Output of a DFT surrogate for real and hypothetical materials (not simulated directly)

ML-HSE06 with spin–orbit coupling run on In0.1875Al0.8125Sb/In0.375Al0.125Ga0.5As on InP(110) (remark: this method failed a lab check) finished: valence band offset E_v(first layer) − E_v(second layer) = 0.7 eV
ML-HSE06 with spin–orbit coupling run on junction between Cd0.6875Zn0.3125Se and Ga0.5625In0.4375As on a (001) InP substrate (remark: this method failed a lab check) finished: valence band offset E_v(first layer) − E_v(second layer) = -0.8 eV
ML-HSE06 with spin–orbit coupling run on In0.1875Al0.6875Ga0.125As/Al0.25Ga0.75As0.625Sb0.375 on GaAs(110) (remark: this method failed a lab check) finished: valence band offset E_v(first layer) − E_v(second layer) = -0.8 eV
ML-HSE06 with spin–orbit coupling run on junction between Al0.25Ga0.75As0.25P0.75 and silicon on a (001) GaAs substrate (remark: this method failed a lab check) finished: valence band offset E_v(first layer) − E_v(second layer) = -0.2 eV